# Machine-learning estimates for possibly hypothetical materials

| Formula | Functional | Remark | Barrier height Φ_Bn [eV] |
|---|---|---|---|
| Pnma Pd3B(010) on R-3 MgPSe3(0001) | ML-r²SCAN+rVV10 with HSE06 band edges | this method failed a lab check | 1.1 |
| TiGe₂(111)/InSe(0001) [P6₃/mmc] | ML-r²SCAN+rVV10 with HSE06 band edges | this method failed a lab check | -0.1 |
| TbZn(111)/ScAl₃N₄(010) [wurtzite (11-20)] | ML-r²SCAN+rVV10 with HSE06 band edges | this method failed a lab check; 4f levels left out | 2.1 |
| Nb₄AlC₃(0001)/KBr(100), fit 2 | ML-r²SCAN+rVV10 with HSE06 band edges | this method failed a lab check | 0.8 |
| NbPd₃(001)/InGaZnO₄(112̄0) | ML-r²SCAN+rVV10 with HSE06 band edges | this method failed a lab check | -0.1 |
| ScGe(001)/CdP₂(010) | ML-r²SCAN+rVV10 with HSE06 band edges | this method failed a lab check | 1.1 |
| Co₂AlSi₂(011̄1)/TiO₂(100) [P4₂/mnm] | ML-r²SCAN+rVV10 with HSE06 band edges | this method failed a lab check | 0.5 |
| Y₃Ge₅(010)/NaBr(100) | ML-r²SCAN+rVV10 with HSE06 band edges | this method failed a lab check | 1.3 |
| Nb₃Pt(100)/Y₃GaO₆(110) | ML-r²SCAN+rVV10 with HSE06 band edges | this method failed a lab check | 1.5 |
| Rh(100)/CuSbS₂(100) | ML-r²SCAN+rVV10 with HSE06 band edges | this method failed a lab check | 0.8 |
| Tb(101̄1)/HfS₂(0001) | ML-r²SCAN+rVV10 with HSE06 band edges | this method failed a lab check; 4f levels left out | 0.2 |
| Pd₂Si(101̄0)/monoclinic Al₂O₃(100) | ML-r²SCAN+rVV10 with HSE06 band edges | this method failed a lab check | 2.6 |